Calculated results with some random noise added

Task: estimate the approximate HSE06 result for a nearest-neighbor pair of beryllium on the gallium site and boron at a gallium site in wurtzite GaN.
Answer: reaction energy gain for B_Ga(0) + Be_Ga(-1) → B_Ga–Be_Ga(-1) -0.45 eV

Q: What does approximate HSE06 give for Sn on Si's site next to interstitial F in diamond cubic Si (space group Fd-3m)?
A: The fixed-charge binding energy for Sn_Si(0) + F_i(-1) → Sn_Si–F_i(-1) is -0.03 eV.

Task: estimate the approximate HSE06 result for the first-neighbour pair formed by Ga on the Al sublattice and a vacancy left by a missing Al atom in sapphire (Al2O3) (remark: Ga_Al–v_Al(+1) can rearrange into a lower defect; Ga_Al–v_Al can rearrange into a lower defect; the host may rearrange around v_Al(+1); v_Al can rearrange into a lower defect).
Answer: binding energy (positive if they attract) (Ga_Al(0) + v_Al(+1) → Ga_Al–v_Al(+1)) 0.21 eV

Task: estimate the approximate HSE06 result for P on Si's site next to Zr on Si's site in quartz (SiO2) (space group P3221).
Answer: binding energy, neutral complex from neutral partners 0.29 eV